Calculated results with some random noise added

WSe2 (P63/mmc), mobile interstitial P carrying total charge +1, bulk 2H; approximate r2SCAN (remark: r2SCAN's barrier changed by +0.12 eV from the smaller supercell to the larger, so it may not be converged in the cell's size; At the lowest form or the saddle a carrier is only weakly bound, and spreads over much of the supercell); energy barrier for diffusion (excluding formation) (within the (0 0 1) plane) 2.2 eV
Si2N2O, Zr_i(+2), orthorhombic, unpaired electrons: 2; approximate r2SCAN; rate-limiting migration barrier (along [0 0 1]) 0.79 eV
Ge (Fd-3m), interstitial Al atom in the +1 charge state, diamond-cubic; approximate r2SCAN; migration energy (in all three dimensions) 1.1 eV
ZnTe (F-43m), migration of interstitial O, zinc-blende, charge -2; approximate HSE06; kinetic barrier to long-range diffusion (in all three dimensions) 1.79 eV
BN, In on the B site paired with a B vacancy in charge state -3, zinc-blende; approximate HSE06; migration barrier (in all three dimensions) 3.67 eV
SiGe, ordered as zinc blende (the real alloy is random), mobile interstitial In, q = +1; approximate r2SCAN (remark: In r2SCAN the search met a form with two or more host atoms on other elements' sites, 1.3 eV under the path's top); diffusion barrier (in all three dimensions) 1.62 eV
silicon, Al atom at an interstitial site, q = +1; approximate r2SCAN; migration barrier (at least along [1 0 -1]) 0.84 eV
GeO2 (P3121), Pt_int, q = +2, α-quartz; approximate r2SCAN; energy barrier for diffusion (excluding formation) (along [0 0 1]) 1.26 eV
BeO (P63mc), C_O with a neighbouring V_O carrying total charge -2, wurtzite; approximate HSE06 (remark: At the highest saddle the closed shell isn't the lowest electronic state); migration barrier (within the (0 0 1) plane) 5.13 eV
C, Cr in interstitial configuration with charge 0, diamond-cubic; approximate r2SCAN (remark: At the highest saddle the closed shell isn't the lowest electronic state); kinetic barrier to long-range diffusion (in all three dimensions) 3.69 eV
zinc-blende GaAs, -3 state of Y_Ga–V_Ga pair; approximate HSE06; migration enthalpy (in all three dimensions) 2.96 eV
SnO, diffusing Ru interstitials, q = +1, tetragonal, unpaired electrons: 1; approximate HSE06 (remark: The search reached its limit of time before it had tried every likely hop, so a lower path is likelier than usual); energy barrier for diffusion (excluding formation) (within the (0 0 1) plane) 1.03 eV
α-quartz SiO2, diffusing Mg interstitials [+2]; approximate HSE06; energy barrier for diffusion (excluding formation) (along [0 0 1]) 0.24 eV
ZnSe (F-43m), Cu_Zn–V_Zn pair carrying total charge -3, zinc-blende; approximate HSE06 (remark: The guest and the vacancy have formal charges of one sign, so they may repel, and be kept together only by the definition); kinetic barrier to long-range diffusion (in all three dimensions) 0.94 eV
GaN, Sn interstitial in charge state +2, wurtzite; approximate HSE06; migration energy (within the (0 0 1) plane) 1.35 eV
TiO2 (I41/amd), interstitially diffusing Co, q = +3, anatase, unpaired electrons: 2; approximate r2SCAN; kinetic barrier to long-range diffusion (in all three dimensions) 0.81 eV
Co (P63/mmc), Si_Co + V_Co complex, hcp; approximate r2SCAN; migration barrier (within the (0 0 1) plane) 0.89 eV
wurtzite ZnO, Zr on interstitial sites [+4]; approximate r2SCAN (remark: In r2SCAN another form that isn't compact lies up to 0.4 eV below the one that the barrier counts from); kinetic barrier to long-range diffusion (within the (0 0 1) plane) 1.17 eV
ZrO2 (P42/nmc), migration of interstitial Cu, tetragonal, charge +2, unpaired electrons: 1; approximate r2SCAN (remark: r2SCAN's barrier changed by +0.36 eV from the smaller supercell to the larger, so it may not be converged in the cell's size; With this defect the whole of the smaller supercell can distort from the tetragonal structure, and fall in r2SCAN by 0.7 eV; The lowest form's or the saddle's largest moves, in the smaller cell and then in HSE06, add up to over 0.8 Å, so HSE06's value is less sure); long-range migration barrier (in all three dimensions) 2 eV